ML estimates for known or invented materials (not calculations).

When Co₂AsO₆ (P3̄1m, #162) is calculated with ML-r2SCAN, the predicted band-gap energy is 0.0 eV.
We ran ML-r²SCAN+rVV10 on Th3O8 (Cmcm) and found that its predicted band-gap energy is 0.0 eV.
We ran ML-r2SCAN on Na2MnSe2 (Ibam) and found that its predicted band-gap energy is 2.5 eV.
When ZrTa₅C₂ (Pm, #6) is calculated with ML-r2SCAN, the predicted band-gap energy is 0.0 eV.
We ran ML-r2SCAN on K₃Cu₄Te₄Pd₁₀Pb₆ (I4/mmm, #139) and found that its predicted band-gap energy is 0.0 eV.
When Nd₂Si₂O₇ (P2₁, #4) is calculated with ML-r²SCAN+U (remark: 4f levels left out), the predicted band-gap energy is 5.4 eV.
We ran ML-r2SCAN on Y₃IrIn₁₂ (P4/mmm, #123) and found that its predicted band-gap energy is 0.0 eV.
When TaNb₄In (Cmcm, #63) is calculated with ML-r2SCAN, the predicted band-gap energy is 0.0 eV.
We ran ML-r2SCAN on Ga2MoO5 (P21/c) and found that its predicted band-gap energy is 0.2 eV.
When ZrNb₂In₂NiRh₃ (P3̄m1, #164) is calculated with ML-r2SCAN, the predicted band-gap energy is 0.0 eV.
We ran ML-r2SCAN on GdGa3(BO3)4 (R32) and found that its predicted band-gap energy is 4.8 eV.
We ran ML-r2SCAN on Na₆Fe₄Ge₃Rh₂O₁₈ (F4̄3m, #216) and found that its predicted band-gap energy is 1.1 eV.